Predictions of a model fitted to DFT (not calculations)

* cubic PtGa₇ (space group Im3̄m, No. 229): ML-r2SCAN, quasi-harmonic to first order average linear CTE at 300 K (r2SCAN) 20.5 ppm/K
* SrF2 (space group Fm-3m): ML-r2SCAN, quasi-harmonic to first order average linear CTE at 300 K (r2SCAN) 17.8 ppm/K
* cubic La₂O₃ (space group Ia3̄, No. 206): ML-r2SCAN meta-GGA orientation-averaged linear expansion coefficient α(300 K) 7.5 ppm/K
* hexagonal AgCuSi (space group P6₃/mmc, No. 194): ML-r2SCAN, quasi-harmonic to first order average linear CTE at 300 K (r2SCAN) 20.8 ppm/K
* cubic Ni₄ZrSi (space group F4̄3m, No. 216): ML-r2SCAN meta-GGA orientation-averaged linear expansion coefficient α(300 K) 11.8 ppm/K
* orthorhombic NiIn₄V₃Eu (space group Amm2, No. 38): ML-r2SCAN meta-GGA orientation-averaged linear expansion coefficient α(300 K) 13.7 ppm/K
* orthorhombic Ag₂AuY₅ (space group Pnma, No. 62): ML-r2SCAN, quasi-harmonic to first order average linear CTE at 300 K (r2SCAN) 11.7 ppm/K
* GaNbO3 (space group Pnma): ML-r2SCAN+U orientation-averaged linear expansion coefficient α(300 K) 9.2 ppm/K
* RbCaVO4 (space group I4122): ML-r2SCAN, quasi-harmonic to first order average linear CTE at 300 K (r2SCAN) 15.1 ppm/K
* CdSi2Pd7Au (space group Pm-3m): ML-r2SCAN meta-GGA orientation-averaged linear expansion coefficient α(300 K) 13.1 ppm/K
* cubic FeVGaSi (space group F4̄3m, No. 216): ML-r2SCAN, quasi-harmonic to first order average linear CTE at 300 K (r2SCAN) 11.0 ppm/K
* tetragonal HfAl₂N₃ (space group I4/mmm, No. 139): ML-r2SCAN, quasi-harmonic to first order average linear CTE at 300 K (r2SCAN) 8.1 ppm/K
* monoclinic Y₂GeO₅ (space group C2/c, No. 15): ML-r2SCAN meta-GGA orientation-averaged linear expansion coefficient α(300 K) 5.7 ppm/K
* tetragonal Si₂Cu (space group I4/mmm, No. 139): ML-r2SCAN meta-GGA orientation-averaged linear expansion coefficient α(300 K) 12.5 ppm/K
* orthorhombic V₃Si (space group Pmmn, No. 59): ML-r2SCAN, quasi-harmonic to first order average linear CTE at 300 K (r2SCAN) 7.4 ppm/K
* Cu11Sb3Te4Se12 (space group P3): ML-r2SCAN meta-GGA orientation-averaged linear expansion coefficient α(300 K) 11.1 ppm/K
* tetragonal VSc₆B₇ (space group P4̄m2, No. 115): ML-r2SCAN, quasi-harmonic to first order average linear CTE at 300 K (r2SCAN) 7.4 ppm/K
* monoclinic Sn₂Cu₂Fe₃MnGe (space group P2/m, No. 10): ML-r2SCAN, quasi-harmonic to first order average linear CTE at 300 K (r2SCAN) 15.8 ppm/K
* Ti2C (space group P-3m1): ML-r2SCAN meta-GGA orientation-averaged linear expansion coefficient α(300 K) 5.7 ppm/K
* cubic Sn₇Zn₃ (space group Im3̄m, No. 229): ML-r2SCAN meta-GGA orientation-averaged linear expansion coefficient α(300 K) 23.1 ppm/K
* trigonal In₃Zr₂Si₂S₅ (space group P3̄m1, No. 164): ML-r2SCAN meta-GGA orientation-averaged linear expansion coefficient α(300 K) 13.8 ppm/K
* trigonal PdCu₃Fe₄Mn₄S₁₆ (space group P3m1, No. 156): ML-r2SCAN, quasi-harmonic to first order average linear CTE at 300 K (r2SCAN) 10.2 ppm/K
* triclinic Rh₃Cu₂GaZn₃Sr (space group P1, No. 1): ML-r2SCAN, quasi-harmonic to first order average linear CTE at 300 K (r2SCAN) 12.8 ppm/K
* rhombohedral TaZr₃Te₈ (space group R3̄m, No. 166): ML-r2SCAN, quasi-harmonic to first order average linear CTE at 300 K (r2SCAN) 15.7 ppm/K
* cubic AlGa₇As₈ (space group F4̄3m, No. 216): ML-r2SCAN+rVV10 orientation-averaged linear expansion coefficient α(300 K) 5.9 ppm/K
* triclinic CaSiSeO₆ (space group P1̄, No. 2): ML-r2SCAN, quasi-harmonic to first order average linear CTE at 300 K (r2SCAN) 6.9 ppm/K
* tetragonal ZrYGe (space group P4/nmm, No. 129): ML-r2SCAN meta-GGA orientation-averaged linear expansion coefficient α(300 K) 9.1 ppm/K
* Mo3C2 (space group I4mm): ML-r2SCAN, quasi-harmonic to first order average linear CTE at 300 K (r2SCAN) 5.5 ppm/K
* tetragonal Rh₆Pd₆Sn₂Ag₃Mg₉ (space group P4/mmm, No. 123): ML-r2SCAN, quasi-harmonic to first order average linear CTE at 300 K (r2SCAN) 13.4 ppm/K
* triclinic ScCu₂YO₄ (space group P1, No. 1): ML-r2SCAN, quasi-harmonic to first order average linear CTE at 300 K (r2SCAN) 4.6 ppm/K
* Ca2YNb3O11 (space group C2/c): ML-r2SCAN, quasi-harmonic to first order average linear CTE at 300 K (r2SCAN) 10.4 ppm/K
* hexagonal AlCa₂ (space group P6₃/mmc, No. 194): ML-r2SCAN, quasi-harmonic to first order average linear CTE at 300 K (r2SCAN) 18.3 ppm/K